Estimates, from a fitted model

Recall that the ML-estimated room-temperature thermal conductivity of Rb$_{0.93}$Mo$_{2.76}$Ta$_{0.24}$Se$_{3}$ is 1.22 W/mK.
Recall that the ML-estimated room-temperature thermal conductivity of Na0.95Li0.05Cl [Fm-3m] is 3.48 W/mK.
Recall that the ML-estimated room-temperature thermal conductivity of SeO is 2.37 W/mK.
Recall that the ML-estimated room-temperature thermal conductivity of C$_{0.84}$P$_{0.16}$ is 30.4 W/mK.
Recall that the ML-estimated room-temperature thermal conductivity of AlZn$_{2}$Ga$_{2}$Ge$_{2}$Sb$_{7}$ is 4.21 W/mK.
Recall that the ML-estimated room-temperature thermal conductivity of Rb$_{3}$GdH$_{6}$ is 1.90 W/mK.
Recall that the ML-estimated room-temperature thermal conductivity of Cd$_{0.94}$Zn$_{0.06}$Te is 3.57 W/mK.
Recall that the ML-estimated room-temperature thermal conductivity of orthorhombic Tb$_{0.005}$Nb$_{2}$Sr$_{1.995}$O$_{7}$ [Cmc2$_{1}$] is 1.98 W/mK.